At the ML-HSE06+SOC level, the HgZnTe (Hg fraction 0.0625)/ZnTe heterojunction on ZnTe(001) (remark: this method failed a lab check) shows a CBO (second layer − the first layer) of 0.15 eV. At the ML-HSE06+SOC level, the AlGaAs (Al fraction 0.3125)/AlAsP (P fraction 0.25) heterojunction on GaAs(001) (remark: this method failed a lab check) shows a CBO (second layer − the first layer) of -0.27 eV. According to ML-HSE06+SOC, the SiGe (Ge fraction 0.96875)/In0.0625Ga0.9375As0.4375P0.5625 heterojunction on AlAs(001) (remark: this method failed a lab check) has a CBO (second layer − the first layer) of 0.22 eV. At the ML-HSE06+SOC level, In0.625Ga0.375As0.5625P0.4375/In0.375Al0.625As on GaAs0.5Sb0.5(001) (remark: this method failed a lab check) shows a CBO (second layer − the first layer) of 0.55 eV. At the ML-HSE06+SOC level, the In0.25Ga0.75As0.625Sb0.375/In0.25Al0.75As0.875Sb0.125 heterojunction on AlAs0.8125Sb0.1875(001) (remark: this method failed a lab check) shows a CBO (second layer − the first layer) of 0.46 eV. According to ML-HSE06+SOC, the HgMgSe (Hg fraction 0.3125)/InPSb (Sb fraction 0.125) heterojunction on GaSb(001) (remark: this method failed a lab check) has a CBO (second layer − the first layer) of -0.17 eV. According to ML-HSE06+SOC, the In0.0625Al0.5Ga0.4375Sb/In0.375Al0.25Ga0.375As heterojunction on InAs(001) (remark: this method failed a lab check) has a CBO (second layer − the first layer) of -0.97 eV. According to ML-HSE06+SOC, the SiGe (Ge fraction 0.5)/SiGe (Ge fraction 0.65625) heterojunction on Si0.1875Ge0.8125(001) (remark: this method failed a lab check) has a CBO (second layer − the first layer) of 0.16 eV. At the ML-HSE06+SOC level, the HgCdTe (Hg fraction 0.5)/HgMgTe (Hg fraction 0.25) heterojunction on Zn0.5Cd0.5Te(001) (remark: this method failed a lab check) shows a CBO (second layer − the first layer) of 0.84 eV. At the ML-HSE06+SOC level, the In0.625Al0.375As0.625Sb0.375/InAlAs (In fraction 0.375) heterojunction on GaSb(001) (remark: this method failed a lab check) shows a CBO (second layer − the first layer) of 0.14 eV. According to ML-HSE06+SOC, the ZnSTe (Te fraction 0.1875)/Ge heterojunction on InP(001) (remark: this method failed a lab check) has a CBO (second layer − the first layer) of -0.38 eV. According to ML-HSE06+SOC, In0.3125Ga0.6875Sb/In0.25Al0.5Ga0.25Sb on Al0.75Ga0.25Sb(001) (remark: this method failed a lab check) has a CBO (second layer − the first layer) of 0.55 eV. According to ML-HSE06+SOC, the AlAs/InAlAs (In fraction 0.25) heterojunction on AlAs0.1875P0.8125(001) (remark: this method failed a lab check) has a CBO (second layer − the first layer) of 0.01 eV. At the ML-HSE06+SOC level, the ZnCdSe (Zn fraction 0.125)/InGaP (In fraction 0.9375) heterojunction on Zn0.25Cd0.75Se(001) (remark: this method failed a lab check) shows a CBO (second layer − the first layer) of 0.20 eV. According to ML-HSE06+SOC, the Hg0.3125Mg0.6875S0.5Te0.5/Cd0.75Mg0.25S0.5Se0.5 heterojunction on InAs0.625Sb0.375(001) (remark: this method failed a lab check) has a CBO (second layer − the first layer) of -0.16 eV. According to ML-HSE06+SOC, In0.25Ga0.75Sb/In0.0625Ga0.9375Sb on ZnTe(110) (remark: this method failed a lab check) has a CBO (second layer − the first layer) of 0.03 eV.